zinc (0001)/ML antimony telluride junction
functional: ML-r²SCAN+rVV10
unrelaxed work of separation: 0.49 J/m²

bismuth (0001)/ML indium monoselenide junction
functional: ML-r²SCAN+rVV10
unrelaxed work of separation: 0.25 J/m²

tungsten (110)/ML platinum ditelluride junction
functional: ML-r²SCAN+rVV10
unrelaxed work of separation: 1.98 J/m²

palladium ditelluride/ML zirconium nitride chloride junction
functional: ML-r²SCAN+rVV10
unrelaxed work of separation: 0.20 J/m²

vanadium ditelluride/ML MoSi$_2$N$_4$ junction
functional: ML-r²SCAN+rVV10
unrelaxed work of separation: 0.29 J/m²

rhenium (10$\bar{1}$0)/ML tin disulfide junction
functional: ML-r²SCAN+rVV10
unrelaxed work of separation: 7.59 J/m²

ruthenium (10$\bar{1}$1)/ML antimony telluride junction
functional: ML-r²SCAN+rVV10
unrelaxed work of separation: 3.01 J/m²

monolayer Bi2Te3 on Cd(0001)
functional: ML-r²SCAN+rVV10
unrelaxed work of separation: 0.47 J/m²

titanium diselenide/ML h-BN junction
functional: ML-r²SCAN+rVV10
unrelaxed work of separation: 0.26 J/m²

niobium disulfide/ML tungsten diselenide junction
functional: ML-r²SCAN+rVV10
unrelaxed work of separation: 0.36 J/m²

thallium (10$\bar{1}$0)/ML zirconium nitride chloride junction
functional: ML-r²SCAN+rVV10
unrelaxed work of separation: 0.32 J/m²

magnesium (0001)/ML hafnium diselenide junction
functional: ML-r²SCAN+rVV10
unrelaxed work of separation: 0.55 J/m²

monolayer BiOCl on Fe(100)
functional: ML-r²SCAN+rVV10
unrelaxed work of separation: 0.64 J/m²

zirconium carbide (100)/ML tin diselenide junction
functional: ML-r²SCAN+rVV10
unrelaxed work of separation: 0.89 J/m²

HfSiS/ML tin disulfide junction
functional: ML-r²SCAN+rVV10
unrelaxed work of separation: 0.24 J/m²

indium (001)/ML tin diselenide junction
functional: ML-r²SCAN+rVV10
unrelaxed work of separation: 1.26 J/m²

monolayer PbI2 on Au(110)
functional: ML-r²SCAN+rVV10
unrelaxed work of separation: 0.48 J/m²

monolayer PdSe2 on Sb(01-12)
functional: ML-r²SCAN+rVV10
unrelaxed work of separation: 0.36 J/m²

osmium (10$\bar{1}$0)/ML gallium telluride junction
functional: ML-r²SCAN+rVV10
unrelaxed work of separation: 1.57 J/m²

monolayer antimonene on Ti(10-11)
functional: ML-r²SCAN+rVV10
unrelaxed work of separation: 3.66 J/m²

iron (110)/ML zirconium nitride chloride junction
functional: ML-r²SCAN+rVV10
unrelaxed work of separation: 0.44 J/m²

antimony (01$\bar{1}$2)/ML germanium monosulfide junction
functional: ML-r²SCAN+rVV10
unrelaxed work of separation: 0.40 J/m²

silver (110)/ML antimonene junction
functional: ML-r²SCAN+rVV10
unrelaxed work of separation: 0.91 J/m²

monolayer ZrS2 on Cu(111)
functional: ML-r²SCAN+rVV10
unrelaxed work of separation: 1.16 J/m²